Values estimated by a neural network for known or invented materials (not calculations):

ML-DD-RSH-CAM run on Li8TiP4 [P4_2mc], phosphorus vacancy (V_P) (remark: further charges may be stable) finished: (+1/0) donor level above the valence band = 1.71 eV
ML-r2SCAN with HSE06 band edges run on TiB2 on Ge(111) (remark: this method failed a lab check) finished: Schottky barrier height for electrons = 0.62 eV
ML-r2SCAN meta-GGA run on LiAlTiS4 [I-4], (100) surface finished: valence band maximum below the vacuum level = 6.83 eV
ML-DFT (PBEsol) run on ZrGeSi [Fdd2], (010) surface finished: vacuum work function = 3.78 eV
ML-r2SCAN meta-GGA run on amorphous (SiO2)0.765(P2O5)0.136(K2O)0.099 (remark: a learned potential made the glass) finished: static k value = 4.77
ML-r2SCAN+U run on Ni8Rh15TiO32 [Cm] finished: shear modulus G = 55 GPa
ML-r2SCAN+U run on C6H12CaCoO12 [Pc] finished: α_V/3 at 300 K = 16.3 ×10⁻⁶ K⁻¹
ML-DFT (PBEsol) run on Na2Y2Hg3 [P4/mmm], (210) slab finished: E_surf = 0.66 J/m2